Machine-learning estimates, not calculations

- 3C-SiC, Ga on Si's site next to interstitial Cr: ML-estimated HSE06 binding energy in the neutral charge state 2.65 eV
- theta-Al2O3 (C2/m), Se on the O sublattice next to substitutional Fe on the Al site: surrogate HSE06 energy released by the reaction Fe_Al(+1) + Se_O(+2) → Fe_Al–Se_O(+3) 0.48 eV